Neural-network predictions for materials that may not exist

trigonal NaHf2NS2 (P-3m1), neutral nitrogen vacancy (VN), in the nitrogen-rich limit by ML-r²SCAN -> E_form 4.2 eV
triclinic Ba24Ca16As5P15F20 (P-1) by ML-r2SCAN+rVV10 -> hole effective mass mp* 2.4 m0